# A fitted model's guesses for materials that may not exist (not calculations)

* CsCu3Se3 (#223): ML-HSE06 predicted Eg 0.00 eV
* Ag2BeSiSe4 (Pmn21): ML-G0W0 with spin-orbit coupling predicted Eg 2.21 eV
* TlNiF3 (#194): ML-HSE06 predicted Eg 5.10 eV
* Rb8SrCaW4ReO20(AsO4) (#146): ML-GW (G₀W₀@r2SCAN) predicted Eg 5.71 eV
* (NH4)2Cu(TaO3F)2·2H2O (#12): ML-HSE06 predicted Eg 4.45 eV
* TaAl2Bi2BO11 (#2): ML-HSE06 predicted Eg 1.97 eV
* Tl3AgBiAs2Se3 (#3): ML-QSGW predicted Eg 0.60 eV
* Li6NiCl8 (#139): ML-HSE06 predicted Eg 4.48 eV
* Sr2GaRuO6 (#146): ML-HSE06 predicted Eg 2.39 eV
* Lu3ScO4F4 (#4): ML-DD-RSH-CAM with spin-orbit coupling predicted Eg 8.46 eV
* Nb2Co2InBi (#51): ML-HSE06 predicted Eg 0.31 eV
* Ca7Pb4Cl28 (#2): ML-HSE06 predicted Eg 1.76 eV
* CsDyTe2 (R-3m): ML-HSE06 (remark: 4f levels left out) predicted Eg 1.88 eV
* HfTaP2AuSe10 (P21): ML-HSE06 predicted Eg 1.43 eV
* Cd2NI (#122): ML-G0W0 with spin-orbit coupling predicted Eg 1.67 eV
* ErBe2Zn7P15 (Pna21): ML-DD-r2SCANH with spin-orbit coupling (remark: 4f levels left out) predicted Eg 1.87 eV